A fitted model's guesses for possibly hypothetical materials (not simulated directly).

[ML-r2SCAN] V3Pt2B4 (space group #71), neutral Pt vacancy, Pt-rich: formation energy = 1.65 eV
[an ML model of a dielectric-dependent hybrid+SOC] Pb0.5Ca0.5TiO3/Pb0.5Ba0.5SnO3 interface grown on Sr0.5Ca0.5ZrO3(001) (remark: this method failed a lab check): hole barrier from the first layer into the second = 1.14 eV
[ML-r2SCAN+U] RbMn3AlO8 (space group #8): bulk modulus = 117 GPa
[an ML model of a dielectric-dependent hybrid+SOC] Sr0.5Ca0.5ZrO3/Ba0.5Pb0.5SnO3 on KTaO3(001) (remark: this method failed a lab check): electron barrier from the first layer into the second = -2.27 eV